ML estimates for materials that may not exist (not simulated directly):

Within ML-r²SCAN, TiRhVGe (space group #119) is found to have an absorption of a small sphere in water (400 to 700 nm) of 9.0 μm²/μm³.
Zr5GaSb3 (space group #193) was studied in ML-r²SCAN, where its absorption of a small sphere in water (400 to 700 nm) equals 15 μm²/μm³.
Sr2In3Pd (space group P-1) was studied in ML-r²SCAN, where its absorption of a small sphere in water (400 to 700 nm) equals 21 μm²/μm³.
Within ML-r²SCAN, CaCu9Si4 (space group #140) is found to have an absorption of a small sphere in water (400 to 700 nm) of 13 μm²/μm³.
BaPtBAl2 (space group Pmm2) was studied in ML-r²SCAN, where its absorption of a small sphere in water (400 to 700 nm) equals 18 μm²/μm³.
SrLa2Ru (space group #12) was studied in ML-r²SCAN, where its absorption of a small sphere in water (400 to 700 nm) equals 19 μm²/μm³.
Within ML-r²SCAN, Sr2Zr7Ge (space group P-4m2) is found to have an absorption of a small sphere in water (400 to 700 nm) of 17 μm²/μm³.
GeCuSi (space group #216) was studied in ML-r²SCAN, where its absorption of a small sphere in water (400 to 700 nm) equals 13 μm²/μm³.
Within ML-r²SCAN, La2Fe17 (space group #166) is found to have an absorption of a small sphere in water (400 to 700 nm) of 15 μm²/μm³.
Within ML-r²SCAN, ZrPt2Zn (space group #59) is found to have an absorption of a small sphere in water (400 to 700 nm) of 13 μm²/μm³.
NiAlAs (space group F-43m) was studied in ML-r²SCAN, where its absorption of a small sphere in water (400 to 700 nm) equals 8.6 μm²/μm³.
Within ML-r²SCAN, Al6Ni5Au (space group #65) is found to have an absorption of a small sphere in water (400 to 700 nm) of 16 μm²/μm³.